Read every value below as a machine-learned estimate of what the stated method would give, not as a calculation or measurement. Some random noise has been added.

Based on ML-predicted HSE06, the neutral-interstitial binding energy for a vacant site bordered by two Al in substitutional positions in Ge with interstitial N attached is estimated at 4.68 eV.
Using ML-predicted HSE06, we find that the binding energy (neutral pair relative to its separate neutral parts, positive if bound) for the Ag_i defect next to N on the Si sublattice in silicon is 1.68 eV.
Using ML-predicted HSE06, we find that the total binding energy (neutral cluster relative to all its separate neutral parts, positive if bound) for the Mg2N2V complex in Si is 7.0 eV.
For a defect pair in germanium with substitutional Au next to the Ru_i defect, the association energy (energy released on pairing, with all species neutral) expected from ML-predicted HSE06 is about 1.35 eV.
Using ML-predicted HSE06, we find that the trapping energy (energy released when the neutral cluster binds one more neutral interstitial) for the complex formed when interstitial Mn joins a cluster of two Be substituted next to a vacancy in silicon is 2.11 eV.
The ML-predicted HSE06 pairing energy (isolated neutral defects minus neutral pair, positive if bound) for SiGe, ordered as zinc blende (the real alloy is random) containing an extra vanadium atom between lattice sites and an interstitial Sc atom as nearest neighbours is about 1.0 eV.
We report the ML-predicted HSE06 overall cluster binding energy (all species neutral, positive when more stable than the fully separated parts) for a vacant site bordered by two Sb and one Al in substitutional positions in germanium as 3.74 eV.
Applied to the Hf_i defect held at a monovacancy with two Bi substituted in its first shell in germanium (remark: all defects neutral), ML-predicted HSE06 gives the stepwise interstitial binding energy as 2.4 eV.
For reference, the ML-predicted HSE06 binding energy (drop in energy from two distant neutral defects to one neutral pair) for a single Co atom replacing Si in the first coordination shell of the In-on-Ge substitution in SiGe (F-43m) is about 0.4 eV.
Result for the AsP3V complex in Si (remark: all defects neutral), ML-predicted HSE06 level, overall binding energy: about 7.0 eV.
With ML-predicted HSE06, the total vacancy-dopant binding energy for a vacancy with one S and three B on neighbouring lattice sites in Ge (Fd-3m) (remark: all defects neutral) is 2.6 eV.
The predicted neutral-state binding energy for the first-neighbour pair formed by S substituting for Ge and substitutional Ni on the Ge site in Ge (Fd-3m), using ML-predicted HSE06, is 2.1 eV.
In this work, the defect binding energy (pair and separate parts all uncharged, positive means bound) for an interstitial Zn atom adjacent to S on the Si sublattice in Si at the ML-predicted HSE06 level is 1.6 eV.
Density functional theory with ML-predicted HSE06 puts the cumulative binding energy for a dopant-vacancy complex of composition Be3PV in Ge (remark: all defects neutral) at 3.0 eV.
Going by ML-predicted HSE06, the defect binding energy (pair and separate parts all uncharged, positive means bound) for an interstitial F atom and a single Sr atom replacing Si on neighbouring sites in Si should be about 2.1 eV.
Using ML-predicted HSE06, we find that the pair binding energy for Ca at a site normally held by Si directly beside the Ag_i defect in Si (Fd-3m) (remark: all defects neutral) is about 2.72 eV.
